Estimated by a model fitted to DFT

HfO2 (hafnium(IV) oxide) (Pca21), Mn_Hf-C_O / ML-predicted HSE (remark: shallow levels aren't counted) / trap level Et − Ev (4-/5-) 5.33 eV
beta-Ga2O3 (C2/m), Fe on Ga's site next to Mo on Ga's site / ML-predicted HSE (remark: shallow levels aren't counted) / trap level Et − Ev (3+/2+) 1.24 eV
hexagonal lanthanum sesquioxide, S_O-Cl_O / ML-HSE (remark: shallow levels aren't counted) / trap level Et − Ev (7+/5+) 1.01 eV
α-quartz silicon(IV) oxide, Zr_Si-Be_Si / surrogate HSE (remark: shallow levels aren't counted) / trap level Et − Ev (0/1-) 2.66 eV
wurtzite AlN (P63mc), Fe on Al's site next to Nb on Al's site / surrogate HSE (remark: shallow levels aren't counted) / trap level Et − Ev (1-/2-) 5.53 eV
rock-salt magnesium monoxide, Ge_Mg-Cl_O / ML-predicted HSE (remark: shallow levels aren't counted) / trap level Et − Ev (3+/1+) 3.7 eV
hexagonal gallium mononitride, O_i-Lu_Ga / surrogate HSE (remark: shallow levels aren't counted) / trap level Et − Ev (0/2-) 2.46 eV